Surrogate-model predictions

At the ML-estimated r2SCAN+rVV10 level, Fm-3m Ni(110) on Cmcm CrB(021) shows a work of separation of 5.82 J/m².

According to ML-estimated r2SCAN+rVV10, rhombohedral Ba2NF(10-14) with a cubic ScPd3(100) overlayer (remark: this method failed a lab check: work of separation) has a work of separation of 1.92 J/m².

At the ML-estimated r2SCAN+rVV10 level, cubic strontium sulfide (100) with a cubic TiRu(100) overlayer (remark: this method failed a lab check: work of separation) shows a work of separation of 1.56 J/m².

At the ML-estimated r2SCAN+rVV10 level, MAX-phase Zr2InN(0001) with a D0a TaNi3(001) overlayer shows a work of separation of 4.75 J/m².

According to ML-estimated r2SCAN+rVV10, P-3m1 CaZn2P2(10-11) on Pnma LaAsTe(001) has a work of separation of 0.86 J/m².

At the ML-estimated r2SCAN+rVV10 level, cubic ScPd3(111) with an orthorhombic Cu3Sn(100) overlayer shows a work of separation of 3.29 J/m².

At the ML-estimated r2SCAN+rVV10 level, tetragonal copper zinc germanium selenide (101) with a tetragonal lanthanum copper oxysulfide (001) overlayer shows a work of separation of 1.1 J/m².

According to ML-estimated r2SCAN+rVV10, orthorhombic copper antimony disulfide (001) with an orthorhombic Hf3AlN(001) overlayer (remark: this method failed a lab check: work of separation) has a work of separation of 2.93 J/m².

At the ML-estimated r2SCAN+rVV10 level, rhombohedral rhodium trifluoride (01-12) with an orthorhombic magnesium silicon nitride (010) overlayer shows a work of separation of 2.71 J/m².

According to ML-estimated r2SCAN+rVV10, orthorhombic Pd7Se4(110) with an α-Po(100) overlayer has a work of separation of 1.31 J/m².

At the ML-estimated r2SCAN+rVV10 level, cubic neodymium hexaboride (111) with a cubic YPt3(110) overlayer shows a work of separation of 3.15 J/m².

According to ML-estimated r2SCAN+rVV10, monoclinic Ga4GeO8(20-1) with a cubic TiRu(100) overlayer (remark: this method failed a lab check: work of separation) has a work of separation of 1.78 J/m².

According to ML-estimated r2SCAN+rVV10, R-3m PtCoO2(01-12) on Pnnm OsP2(101) (remark: this method failed a lab check: work of separation) has a work of separation of 2.32 J/m².

According to ML-estimated r2SCAN+rVV10, half-Heusler DyNiSb(100) with a rutile iridium oxide (110) overlayer (remark: this method failed a lab check: work of separation) has a work of separation of 3.37 J/m².

According to ML-estimated r2SCAN+rVV10, tetragonal copper indium sulfide (101) with a fcc palladium(111) overlayer (remark: this method failed a lab check: work of separation) has a work of separation of 1.89 J/m².

At the ML-estimated r2SCAN+rVV10 level, bcc niobium(110) with a tetragonal Ir3Si(101) overlayer shows a work of separation of 5.7 J/m².

At the ML-estimated r2SCAN+rVV10 level, Fm-3m CaF2(110) on R3m BaTiO3(11-20) shows a work of separation of 1.08 J/m².

At the ML-estimated r2SCAN+rVV10 level, tetragonal lead titanate (100) with a rhombohedral strontium nitride bromide (0001) overlayer shows a work of separation of 0.34 J/m².

At the ML-estimated r2SCAN+rVV10 level, Cmc21 Bi2GeO5(100) on R-3m NaN3(01-12) shows a work of separation of 0.67 J/m².

According to ML-estimated r2SCAN+rVV10, Cmcm Fe3Al2Si4(021) on R-3m PtTe(0001) has a work of separation of 1.34 J/m².

According to ML-estimated r2SCAN+rVV10, Pm-3m TbHg(111) on Pmmn Cu3Al(100) has a work of separation of 2.35 J/m².

At the ML-estimated r2SCAN+rVV10 level, orthorhombic dicalcium germanide (100) with an orthorhombic diniobium carbide (100) overlayer (remark: this method failed a lab check: work of separation) shows a work of separation of 2.18 J/m².

According to ML-estimated r2SCAN+rVV10, Fe(110) on LiF(001) (rock salt structure) (remark: this method failed a lab check: a work of adhesion's change between two substrates) has a work of separation of 0.41 J/m².

According to ML-estimated r2SCAN+rVV10, rhombohedral Bi3Se4(0001) with a tetragonal CoPt(100) overlayer has a work of separation of 2.19 J/m².